# ML estimates (not calculations)

Calculations on a dilute Rh solute in Mo [Im-3m] with ML-r2SCAN meta-GGA yield a heat of solution from its element of 0.60 eV. Calculations on Te at infinite dilution in niobium [Im$\bar{3}$m] with ML-r2SCAN meta-GGA yield a heat of solution from its element of -0.65 eV. Calculations on Cr at infinite dilution in gold [I$\bar{4}$3m] with ML-r2SCAN meta-GGA yield a heat of solution from its element of -0.21 eV. Calculations on Sn at infinite dilution in A15 tantalum with ML-r2SCAN meta-GGA yield a heat of solution from its element of -0.51 eV.